Estimated by a model fitted to DFT

Compound & Theory & Remark & Work of separation [J/m²] \\
\hline
P4/mmm MnIr(112) on Pnma YF3(010) & estimated r2SCAN+rVV10 & this method failed a lab check: work of separation & 0.6 \\
cubic Cu$_3$Au(100) deposited on hexagonal Ti(0001) & estimated r2SCAN+rVV10 & - & 4.3 \\